Machine-learning estimates for materials that may not exist

non-crystalline Ga25Ge22As37S16 (at.%) by ML-HSE (remark: a learned potential made the glass) -> estimated electronic band gap ignoring tail states 1.87 eV
non-crystalline Ga8Ge50Se39S3 (at.%) by ML-r2SCAN+D3 (remark: a learned potential made the glass) -> estimated electronic band gap ignoring tail states 1.40 eV